{"formula": "BiSiTe3", "sg": "R-3, #148", "case": "N_Te", "xc": "ML-r²SCAN+rVV10 with HSE06 band edges", "remark": "further charges may be stable", "(0/−) thermodynamic transition level above the valence band edge [eV]": 0.0}
{"formula": "Ca2Si", "sg": "Pnma, #62", "case": "Li_Ca", "xc": "ML-DD-RSH-CAM", "remark": "further charges may be stable", "(0/−) thermodynamic transition level above the valence band edge [eV]": 0.0}
{"formula": "PtSnSe", "sg": "Pca2_1, #29", "case": "N_Se", "xc": "ML-HSE06", "remark": "further charges may be stable", "(0/−) thermodynamic transition level above the valence band edge [eV]": 0.5}
{"formula": "TaI2Cl2", "sg": "Immm", "case": "S on Cl's site", "xc": "ML-HSE06", "remark": "further charges may be stable", "(0/−) thermodynamic transition level above the valence band edge [eV]": 1.1}